Rough figures, taken from calculations and perturbed at random.

Property: binding energy Eb (neutral defects, isolated defects minus complex); system: the Al-As pair (AlGa–AsN) in Ga1 N1; approximate HSE06 hybrid DFT value: -0.41 eV.
In the approximate HSE06 hybrid DFT description of the N-N pair (NP–NP) in Ga1 P1, the binding energy Eb (neutral defects, isolated defects minus complex) is about -0.06 eV.
Modelling the Ta-Y pair (TaHf–YHf) in m-HfO2 with approximate HSE06 hybrid DFT, one finds that the binding energy Eb (neutral defects, isolated defects minus complex) is 4.3 eV.
Next is the In-N pair (InZn–NO) in O1 Zn1, where approximate HSE06 hybrid DFT puts the binding energy Eb (neutral defects, isolated defects minus complex) at about 2.50 eV.
The approximate HSE06 hybrid DFT binding energy Eb (neutral defects, isolated defects minus complex) for the Sn-Cl pair (Sn(Si)–Cl(i)) in Si is about 0.55 eV.
